ML estimates for materials that may not exist.

According to ML-r2SCAN, a neutral Se vacancy in V5Se4 in P21/c (Se-rich) has a defect formation enthalpy ΔHf of 3.84 eV.
At the ML-HSE06 level, the neutral O vacancy in Bi4V2O11 in Cm (in the oxygen-rich limit) shows a defect formation enthalpy ΔHf of 3.25 eV.
According to ML-r2SCAN, a neutral N vacancy in Hf2Zr3N4 in P-3m1 (N-rich) has a defect formation enthalpy ΔHf of 3.74 eV.
According to ML-r2SCAN, the neutral Cd vacancy in zinc-blende cadmium monoxide (in the cadmium-rich limit) has a defect formation enthalpy ΔHf of 5.53 eV.
According to ML-r²SCAN+rVV10, the neutral Mg vacancy in MgCdTe2 in Pmc2_1 (in the magnesium-rich limit) has a defect formation enthalpy ΔHf of 4.18 eV.
According to ML-r2SCAN, the neutral O vacancy in Ca2CrRe2O12 in P2_1 (in the oxygen-rich limit) has a defect formation enthalpy ΔHf of 2.33 eV.
At the ML-r2SCAN level, the neutral Sc vacancy in Hf3Zr3Sc3Fe in R-3m (in the scandium-rich limit) shows a defect formation enthalpy ΔHf of 1.83 eV.
According to ML-r2SCAN, the neutral Ti vacancy in Ba5Ti2N6 in P-1 (in the titanium-rich limit) has a defect formation enthalpy ΔHf of 7.35 eV.